formula; symmetry; theory; interband ε2 (0.75 eV)
Bi₂Zn₂Ga; Cmc2₁; ML-DFT-r2SCAN; 45.7